Machine-learning estimates, not calculations

4H-SiC in P63mc, F on C's site next to interstitial C | ML-estimated HSE06 hybrid DFT | binding energy (positive if they attract) (between neutral defects) 4.99 eV
alpha-GaN, nearest-neighbor Ga_i–N_i pair | estimated HSE06 hybrid DFT | binding energy (positive if they attract) (Ga_i(+2) + N_i(0) → Ga_i–N_i(+2)) 2.69 eV
zinc-blende ZnS in F-43m, Be on Zn's site next to Hf on Zn's site | surrogate HSE06 hybrid DFT (remark: shallow levels aren't counted) | transition level above valence band (+1/0) 2.57 eV
diamond cubic Si, nearest-neighbor N_Si–Si_i pair | estimated HSE06 hybrid DFT | binding energy (positive if they attract) (N_Si(-1) + Si_i(0) → N_Si–Si_i(-1)) 3.81 eV
ferroelectric orthorhombic HfO2, nearest-neighbor Be_Hf–La_Hf pair | estimated HSE06 hybrid DFT | binding energy (positive if they attract) (Be_Hf(0) + La_Hf(-1) → Be_Hf–La_Hf(-1)) 1.48 eV
hexagonal La2O3, nearest-neighbor Sn_La–Sn_La pair | ML-HSE06 hybrid DFT (remark: shallow levels aren't counted) | transition level above valence band (-4/-6) 5.2 eV
alpha-Al2O3 in R-3c, Ca on Al's site next to Li on Al's site | ML-predicted HSE06 hybrid DFT (remark: shallow levels aren't counted) | transition level above valence band (0/-1) 1.41 eV
β-Ga2O3 in C2/m, #12, nearest-neighbor Ba_Ga–Ta_Ga pair | ML-estimated HSE06 hybrid DFT (remark: shallow levels aren't counted) | transition level below conduction band (+1/0) 0.36 eV
wurtzite ZnO in P63mc, #186, nearest-neighbor Sc_Zn–V_Zn pair | ML-HSE06 hybrid DFT | binding energy (positive if they attract) (Sc_Zn(+1) + v_Zn(-1) → Sc_Zn–v_Zn(0)) 0.75 eV
ordered zincblende Si0.5Ge0.5 in F-43m, #216, interstitial vanadium diffusion, singly positive | ML-estimated r2SCAN meta-GGA | migration barrier 1.11 eV
C in Fd-3m, O migration by the vacancy mechanism, diamond-cubic, on C's site, paired with a vacancy of C, charge +2 | ML-predicted r2SCAN meta-GGA | migration barrier 6.75 eV
wurtzite AlN, nearest-neighbor As_Al–Mg_Al pair | ML-predicted HSE06 hybrid DFT | binding energy (positive if they attract) (Fermi level at the valence band's top) 0.49 eV
HfSiO4 in I41/amd, #141, nearest-neighbor Be_Si–Sc_Si pair | ML-HSE06 hybrid DFT | binding energy (positive if they attract) (Be_Si(-2) + Sc_Si(-1) → Be_Si–Sc_Si(-3)) -0.64 eV
c-In2O3, nearest-neighbor Ge_In–Re_In pair | ML-predicted HSE06 hybrid DFT (remark: shallow levels aren't counted) | transition level above valence band (+3/+2) 2.04 eV
h-BN in P63/mmc, #194, nearest-neighbor B_N–Cu_i pair | surrogate HSE06 hybrid DFT | binding energy (positive if they attract) (B_N(0) + Cu_i(+2) → B_N–Cu_i(+2)) 1.43 eV
β-Si3N4 in P63/m, #176, interstitial La (La_i) diffusion, singly positive | ML-predicted r2SCAN meta-GGA | migration barrier 0.35 eV
rutile TiO2 in P42/mnm, Si on Ti's site next to interstitial Ti | surrogate HSE06 hybrid DFT | binding energy (positive if they attract) (Si_Ti(0) + Ti_i(+3) → Si_Ti–Ti_i(+3)) 0.55 eV
rutile GeO2 in P42/mnm, P on O's site next to interstitial Cu | ML-estimated HSE06 hybrid DFT | binding energy (positive if they attract) (P_O(+1) + Cu_i(+2) → P_O–Cu_i(+3)) 0.2 eV
MgO in Fm-3m, Cl migration by the vacancy mechanism, rock-salt, on O's site, paired with a vacancy of O, charge +1 | estimated HSE06 hybrid DFT | migration barrier 4.66 eV
diamond-cubic Ge in Fd-3m, #227, nearest-neighbor Al_Ge–Cl_i pair | ML-predicted HSE06 hybrid DFT | binding energy (positive if they attract) (between neutral defects) 1.53 eV
InGaZnO4 in P2/m, #10, nearest-neighbor I_O–Ti_Ga pair, ordered alloy | ML-estimated HSE06 hybrid DFT | binding energy (positive if they attract) (Fermi level at the conduction band's bottom) -0.36 eV
ZnTe in F-43m, #216, nearest-neighbor Si_Zn–F_i pair | ML-predicted HSE06 hybrid DFT | binding energy (positive if they attract) (Si_Zn(+2) + F_i(-1) → Si_Zn–F_i(+1)) 0.93 eV
ordered Hf0.5Zr0.5O2 in Pc, #7, nearest-neighbor Ba_Zr–V_O pair, ordered alloy | estimated HSE06 hybrid DFT (remark: shallow levels aren't counted) | transition level above valence band (+2/0) 1.14 eV
tetragonal SrTiO3 in I4/mcm, #140, nearest-neighbor C_Ti–In_Sr pair | surrogate HSE06 hybrid DFT (remark: shallow levels aren't counted) | transition level above valence band (+1/-2) 3.37 eV
cuprite (Cu2O), nearest-neighbor In_Cu–F_i pair | surrogate HSE06 hybrid DFT (remark: shallow levels aren't counted) | transition level below conduction band (0/-1) 0.32 eV
sinoite (Si2N2O), nearest-neighbor Sn_Si–Li_i pair | ML-HSE06 hybrid DFT | binding energy (positive if they attract) (Fermi level at the conduction band's bottom) -0.04 eV
α-quartz SiO2 in P3221, #154, nearest-neighbor As_Si–I_O pair | ML-estimated HSE06 hybrid DFT | binding energy (positive if they attract) (As_Si(-1) + I_O(0) + e⁻ → As_Si–I_O(-2)) 1.49 eV
2H-MoS2 in P63/mmc, #194, nearest-neighbor Hf_Mo–Li_i pair | ML-HSE06 hybrid DFT (remark: shallow levels aren't counted) | transition level above valence band (0/-1) 0.17 eV
tetragonal rutile SnO2, nearest-neighbor F_O–Ti_Sn pair | estimated HSE06 hybrid DFT | binding energy (positive if they attract) (between neutral defects) 0.26 eV
CaF2 in Fm-3m, #225, nearest-neighbor Na_Ca–Cl_i pair | ML-estimated HSE06 hybrid DFT (remark: shallow levels aren't counted) | transition level above valence band (-1/-2) 4.98 eV
CuAu-I ordered In0.5Ga0.5As in P-4m2, #115, nearest-neighbor Si_In–Zr_Ga pair, ordered alloy | ML-predicted HSE06 hybrid DFT | binding energy (positive if they attract) (Si_In(+1) + Zr_Ga(+1) → Si_In–Zr_Ga(+2)) -0.22 eV
C-type Sc2O3, nearest-neighbor Zn_Sc–V_Sc pair | surrogate HSE06 hybrid DFT | binding energy (positive if they attract) (Zn_Sc(-1) + v_Sc(-3) → Zn_Sc–v_Sc(-4)) -0.48 eV